- Sc3AgC (scandium silver carbide) in I4/mcm: ML-r2SCAN meta-GGA predicted bandgap 0.00 eV